gittinsite (CaZrSi2O7) / ML-r²SCAN+rVV10 / E_form: -3.40 eV per atom
BaSb2Al2O7 (R32) / ML-r²SCAN / static ε_r: 8.3
R-3m RbDyO2(0001) on Pm-3m RbAu(110) / ML-r²SCAN+rVV10 (remark: this method failed a lab check) / work of separation: 0.30 J m-2
Ba5Co4AlO14 (P1) / ML-r²SCAN+U / m_e*: 21.8 m0
LiTbAl6FeCo (Fm-3m, cubic) / ML-r²SCAN, quasi-harmonic to first order / mean linear thermal expansion coefficient at 300 K from r2SCAN: 11.4 ppm/°C
ZnAlOAs (Pca2_1, orthorhombic), interstitial Ni atom, at the chemical potential limit most favorable to the defect / ML-r²SCAN with HSE06 band edges (remark: further charges may be stable) / defect formation enthalpy with the Fermi energy at midgap: 1.90 eV
Tl2Cu2ZrTe4 (C222, orthorhombic) / ML-r²SCAN+rVV10 / isotropic average of the lattice thermal conductivity tensor at 300 K without isotopic disorder (phonon Boltzmann equation, r2SCAN meta-GGA): 0.37 W/m-K
K2Sr3Br8 (C2/m, monoclinic) / ML-r²SCAN+rVV10 / effective mass of holes: 7.2 m0